Predictions of a model fitted to DFT for real and hypothetical materials (not first-principles results)

* Sr5Pt2Zn5 in Cmcm: ML-r2SCAN meta-GGA E_f -0.47 eV/atom
* monoclinic Rb3BaCe3S8 in C2/m: ML-HSE06 hybrid DFT estimated band gap 0.18 eV
* orthorhombic Ba2SnS4 (1 0 0) in Pnma, from the bulk band edges: ML-HSE06 hybrid DFT E_vac − E_VBM 5.75 eV
* hexagonal Sc3VC2N2 in P63/mmc: ML-r2SCAN meta-GGA E_f -1.30 eV/atom